Estimates, from a fitted model

Columns: ML-estimated lattice thermal conductivity κ_L [W/(m K)]; ML-estimated volume per atom V₀ [Å³]; ML-estimated thermal conductivity κ [W/(m K)]; ML-estimated Debye temperature θ_D [K]; ML-estimated volume modulus [GPa]
MgZr(RuSb)2 = 3.41 18.99 4.6 306 130
Al0.7Zr0.3Ru [Pm-3m] = 14.5 14.57 38 438 200
Nb₀.₈₆AlCo₀.₇Ru₀.₃ = 9.2 14.57 11 414 190
orthorhombic MgSiNi [Pnma, No. 62] = 4.90 14.18 34 468 110
Co₂Ti₀.₁₅V₀.₈₅Sn = 7.8 13.68 9 355 180
KBe4P3 = 7.2 15.75 7.9 541 57
Ce₀.₈₉Fe₄S₀.₀₃N₁₁.₉₉ = 11.2 11.27 11 502 100
NdNi₀.₇₂Bi₂.₀₃₃Sb₀.₁₀₇ = 1.24 25.7 9 187 73